Machine-learning estimates, not calculations

4H-SiC [P63mc], F on Si's site next to interstitial Cl
functional: ML-HSE06 hybrid DFT
association energy (isolated defects minus complex) for (F_Si–Cl_i)× formed from F_Si′ + Cl_i•: 3.42 eV

corundum (aluminium oxide), vacancy-Ag pair (V_Al–Ag_Al)
functional: surrogate HSE06 hybrid DFT
association energy (isolated defects minus complex) for (Ag_Al–V_Al)× formed from Ag_Al× + V_Al×: 1.31 eV

monoclinic hafnium dioxide [P21/c], N-vacancy pair (N_i–V_O)
functional: ML-predicted HSE06 hybrid DFT
association energy (isolated defects minus complex) for (V_O–N_i)• formed from V_O•• + N_i′: 2.39 eV

gallium(III) nitride (GaN), Co-K pair (Co_i–K_Ga)
functional: ML-HSE06 hybrid DFT
association energy (isolated defects minus complex) for EF at midgap: 2.27 eV

monoclinic zirconium oxide, N-B pair (N_i–B_Zr)
functional: ML-estimated HSE06 hybrid DFT
remark: shallow levels aren't counted
double donor level (2+/1+) above Ev: 1.69 eV